| Compound | Symmetry | System | Method | H adsorption energy (RPBE) [eV] |
|---|---|---|---|---|
| AlGeSe | R-3m | (0001) surface | ML-RPBE | 1.6 |